Predictions of a model fitted to DFT for real and hypothetical materials (not first-principles results).

With ML-DFT (r2SCAN), we obtain for Au12Zn5Al2 (C2/m) a free-carrier plasma frequency of 5.87 eV. With ML-DFT (r2SCAN), we obtain for Sr2ScIr4Sn3 (P-4m2) a free-carrier plasma frequency of 2.98 eV.